Estimated by a model fitted to DFT

According to estimated r²SCAN+rVV10, a Ta (100)/BaAg₅ (112̄1) junction has an interfacial work of separation of 2.46 J/m^2. According to estimated r²SCAN+rVV10, a TiGe₂ (010)/tetragonal ZrO₂ (001) junction (remark: this method failed a lab check: work of separation) has an interfacial work of separation of 1.28 J/m^2. At the estimated r²SCAN+rVV10 level, a Pt₂Si (112)/HgF₂ (110) junction (remark: this method failed a lab check: work of separation) shows an interfacial work of separation of 2.25 J/m^2. At the estimated r²SCAN+rVV10 level, a MgPd (111)/ZrW₂ (100) junction shows an interfacial work of separation of 3.79 J/m^2. At the estimated r²SCAN+rVV10 level, a LaInO₃ (100)/PrOI (001) junction shows an interfacial work of separation of 0.29 J/m^2. At the estimated r²SCAN+rVV10 level, a ZrGe (001)/Y₂Si₂O₇ (110) junction (remark: this method failed a lab check: work of separation) shows an interfacial work of separation of 1.16 J/m^2. According to estimated r²SCAN+rVV10, a Zr (0001)/AlSb (111)B junction (remark: this method failed a lab check: work of separation) has an interfacial work of separation of 2.91 J/m^2. At the estimated r²SCAN+rVV10 level, a trigonal SiO₂ (101̄1)/Rb₂Se (110) junction shows an interfacial work of separation of 1.24 J/m^2. At the estimated r²SCAN+rVV10 level, a tetragonal BaTiO₃ (210)/CaMg₂Sb₂ (0001) junction shows an interfacial work of separation of 1.27 J/m^2. According to estimated r²SCAN+rVV10, P6222 NbGe2(10-10) on Pm-3m CsAu(110) (remark: this method failed a lab check: work of separation) has an interfacial work of separation of 1.01 J/m^2. At the estimated r²SCAN+rVV10 level, Fm-3m TbN(100) on Pm-3m CsPbCl3(100) shows an interfacial work of separation of 0.69 J/m^2. At the estimated r²SCAN+rVV10 level, a Fe (110)/CaZrO₃ (001) stack (remark: this method failed a lab check: a work of adhesion's change between two substrates) shows an interfacial work of separation of 1.66 J/m^2. At the estimated r²SCAN+rVV10 level, a tetragonal MoO₂ (001)/LiOH (001) junction (remark: this method failed a lab check: work of separation) shows an interfacial work of separation of 1.61 J/m^2. According to estimated r²SCAN+rVV10, a TaC (100)/Si₂N₂O (110) junction (remark: this method failed a lab check: work of separation) has an interfacial work of separation of 1.48 J/m^2. According to estimated r²SCAN+rVV10, a V₂GaC (101̄0)/InP (110) junction (remark: this method failed a lab check: work of separation) has an interfacial work of separation of 1.1 J/m^2. At the estimated r²SCAN+rVV10 level, a TaN (112̄0) (P6̄2m)/TaS₂ (0001) junction shows an interfacial work of separation of 0.45 J/m^2. According to estimated r²SCAN+rVV10, a HfB₁₂ (110)/Cu (100) junction has an interfacial work of separation of 3.84 J/m^2. At the estimated r²SCAN+rVV10 level, R-3m RbErO2(0001) on P-3m1 Nd2O3(01-11) shows an interfacial work of separation of 0.24 J/m^2. According to estimated r²SCAN+rVV10, a ZrB₁₂ (100)/AlN (112̄0) junction (remark: this method failed a lab check: work of separation) has an interfacial work of separation of 3.56 J/m^2. According to estimated r²SCAN+rVV10, Pm-3n W(111) on P63mc InN(0001)B (remark: this method failed a lab check: work of separation) has an interfacial work of separation of 4.81 J/m^2. According to estimated r²SCAN+rVV10, P63/mmc Zr(0001) on Pm-3m LaPb3(111) has an interfacial work of separation of 2.31 J/m^2. According to estimated r²SCAN+rVV10, a SrGa₄ (101)/MgSiAs₂ (100) junction (remark: this method failed a lab check: work of separation) has an interfacial work of separation of 1.5 J/m^2. According to estimated r²SCAN+rVV10, R-3m HgIn(01-12) on P41212 TeO2(100) (remark: this method failed a lab check: work of separation) has an interfacial work of separation of 0.79 J/m^2. At the estimated r²SCAN+rVV10 level, an Er (0001)/InSb (111)A junction (remark: this method failed a lab check: work of separation) shows an interfacial work of separation of 2.21 J/m^2.